Output of a DFT surrogate for possibly hypothetical materials (not first-principles results)

| Formula | Method | Remark | Barrier height for holes going from the first layer to the second layer [eV] |
|---|---|---|---|
| junction between GaAs0.125Sb0.875 and GaAs0.875P0.125, strained to AlAs (110) | ML-HSE06+SOC | this method failed a lab check | 1.10 |
| junction between GaAs0.4375P0.375Sb0.1875 and Al0.5Ga0.5As, strained to Si0.375Ge0.625 (001) | ML-HSE06+SOC | this method failed a lab check | 0.42 |
| junction between AlAs and Al0.9375Ga0.0625As0.8125P0.1875, strained to In0.125Ga0.875As (001) | ML-HSE06+SOC | this method failed a lab check | 0.00 |
| junction between Si0.75Ge0.25 and ZnSe0.375Te0.625, strained to Ge0.9Sn0.1 (001) | ML-HSE06+SOC | this method failed a lab check | 0.32 |
| junction between Al0.0625Ga0.9375As and In0.125Al0.8125Ga0.0625N, strained to Al0.4375Ga0.5625N (0001) | ML-HSE06+SOC | this method failed a lab check | 1.42 |
| junction between Si0.375Ge0.625 and Si0.9375Sn0.0625, strained to Si0.875Ge0.125 (001) | ML-HSE06+SOC | this method failed a lab check | 0.40 |
| junction between InAs and In0.625Al0.375As, strained to InP (001) | ML-HSE06+SOC | this method failed a lab check | 0.31 |
| In0.125Ga0.875As0.8125P0.1875/In0.25Al0.625Ga0.125P on GaAs(001) | ML-HSE06+SOC | this method failed a lab check | 0.71 |
| junction between Al0.5625Ga0.4375As0.8125Sb0.1875 and In0.1875Al0.1875Ga0.625As0.75Sb0.25, strained to Al0.6875Ga0.3125As (110) | ML-HSE06+SOC | this method failed a lab check | -0.37 |
| junction between Al0.5Ga0.5As0.875Sb0.125 and GaAs0.75P0.25, strained to In0.25Ga0.75P (001) | ML-HSE06+SOC | this method failed a lab check | 0.13 |
| In0.9375Ga0.0625As/In0.25Al0.75As0.9375P0.0625 on Al0.0625Ga0.9375As(110) | ML-HSE06+SOC | this method failed a lab check | 0.70 |
| junction between AlP and Al0.875Ga0.125As0.8125P0.1875, strained to GaP (001) | ML-HSE06+SOC | this method failed a lab check | -0.70 |